Every entry in this file is a machine-learned estimate of what the listed functional would return, not a calculated or measured result. Some random noise has been added.

Method: surrogate HSE06; property: interstitial binding energy (relative to the existing neutral cluster and a distant neutral interstitial, positive if bound); structure: Ru at an interstitial site added to the B4V complex in Ge (Fd-3m); value: about 4.0 eV.
We report the surrogate HSE06 cluster binding energy (isolated neutral vacancy and dopants minus the neutral cluster) for the Be2Se2V cluster in germanium as about 6.1 eV.
Checked the surrogate HSE06 pair binding energy (energy of the isolated neutral defects minus that of the neutral pair) for a defect pair in Si (Fd-3m) with vanadium at a site normally held by Si next to Sc at an interstitial site and got about 1.9 eV.
For the neutral binding energy (referenced to the two isolated neutral defects, positive if pairing is favoured) of Ag at a site normally held by Si and B at a site normally held by Ge side by side in SiGe, ordered as zinc blende (the real alloy is random), surrogate HSE06 yields 0.2 eV.
Surrogate HSE06 neutral complex binding energy for the nearest-neighbour configuration of Li at an interstitial site and Nb on a host lattice site in Si (Fd-3m): 0.94 eV.
Entry for the nearest-neighbour pair of an empty Si lattice site and Ru on the Si sublattice in Si: surrogate HSE06 binding energy (cost of moving the two defects far apart, all species neutral) = 2.86 eV.
The surrogate HSE06 result for the neutral-pair binding energy (positive when the pair is more stable than its separate neutral parts) of the nearest-neighbour configuration of Sr occupying one Si site and Ag occupying one Ge site in SiGe (F-43m) is about 1.7 eV.
For a substitutional Cl atom in the first coordination shell of Be occupying one Ge site in Ge, the surrogate HSE06 defect-pair binding energy (all species neutral, positive for attraction) is about 1.6 eV.
Surrogate HSE06 predicts the binding energy (neutral pair relative to its separate neutral parts, positive if bound) for substitutional In on the Ge site adjacent to La at a site normally held by Si in SiGe, ordered as zinc blende (the real alloy is random) to be 0.73 eV.
Result for the dopant-decorated vacancy BiP2V in germanium, surrogate HSE06 level, total complex binding energy (summed formation energies of the neutral constituents minus that of the neutral cluster): 4.5 eV.
